Machine-learning estimates, not calculations

PdHg(101)/PrB6(111) junction by estimated r²SCAN+rVV10 -> work of interfacial separation 1.8 J/m²
ScF3(110)/Ag2SeO4(011) junction by estimated r²SCAN+rVV10 -> work of interfacial separation 0.9 J/m²
K3As(10-10)/ScAlN2(100) [wurtzite (11-20)] junction by estimated r²SCAN+rVV10 -> work of interfacial separation 0.8 J/m²
P63/mmc Mg(0001) on P4/mmm FePd(001) by estimated r²SCAN+rVV10 -> work of interfacial separation 3 J/m²
Co2B(110)/Ir(110) junction by estimated r²SCAN+rVV10 -> work of interfacial separation 5 J/m²
body-centered cubic W(110)/RuTe2(110) junction by estimated r²SCAN+rVV10 (remark: this method failed a lab check: work of separation) -> work of interfacial separation 3.1 J/m²
Y2C(0001)/Ba3V2O8(0001) junction by estimated r²SCAN+rVV10 (remark: this method failed a lab check: work of separation) -> work of interfacial separation 0.6 J/m²
Sr(111)–YPO4(100) (zircon type) interface by estimated r²SCAN+rVV10 (remark: this method failed a lab check: a work of adhesion's change between two substrates) -> work of separation (WoS) 1 J/m²
V6C5(0001)/ThRh3(111) junction by estimated r²SCAN+rVV10 -> work of interfacial separation 4.8 J/m²
ScPtSb(110)/NaMgAs(001) junction by estimated r²SCAN+rVV10 -> work of interfacial separation 0.7 J/m²
Sn(110)/LaAsTe(100) junction by estimated r²SCAN+rVV10 (remark: this method failed a lab check: work of separation) -> work of interfacial separation 1.1 J/m²
TiH2(101)/Mg3Sb2(10-11) junction by estimated r²SCAN+rVV10 (remark: this method failed a lab check: work of separation) -> work of interfacial separation 0.8 J/m²
TiAl(110)/MgI2(01-11) junction by estimated r²SCAN+rVV10 (remark: this method failed a lab check: work of separation) -> work of interfacial separation 0.7 J/m²
LaPd3(111)/Mg4Nb2O9(0001) junction by estimated r²SCAN+rVV10 (remark: this method failed a lab check: work of separation) -> work of interfacial separation 1.3 J/m²
Pt2Si(100)/KYS2(10-14) junction by estimated r²SCAN+rVV10 (remark: this method failed a lab check: work of separation) -> work of interfacial separation 1 J/m²
TiSi(210)/Ir3Si(101) junction by estimated r²SCAN+rVV10 -> work of interfacial separation 4.6 J/m²
Cs2HgO2(110)/GaAs(110) junction by estimated r²SCAN+rVV10 -> work of interfacial separation 0.4 J/m²
NbAu2(11-20)/MgCN2(01-12) junction by estimated r²SCAN+rVV10 (remark: this method failed a lab check: work of separation) -> work of interfacial separation 0.9 J/m²
LiC(101)/La2O2S(01-11) junction by estimated r²SCAN+rVV10 -> work of interfacial separation 1 J/m²
LaMg3(110)/Sb2Te3(0001) junction by estimated r²SCAN+rVV10 (remark: this method failed a lab check: work of separation) -> work of interfacial separation 1 J/m²
Ru2Si(010)/Zr(10-10) junction by estimated r²SCAN+rVV10 -> work of interfacial separation 4.5 J/m²
rock-salt NbN(100)/BiGaO3(100) junction by estimated r²SCAN+rVV10 (remark: this method failed a lab check: work of separation) -> work of interfacial separation 1.9 J/m²
B13C2(0001)/Pt3Si(11-1) junction by estimated r²SCAN+rVV10 -> work of interfacial separation 4.4 J/m²
Tc(10-11)/Ba2ZnSb2(010) junction by estimated r²SCAN+rVV10 (remark: this method failed a lab check: work of separation) -> work of interfacial separation 1.7 J/m²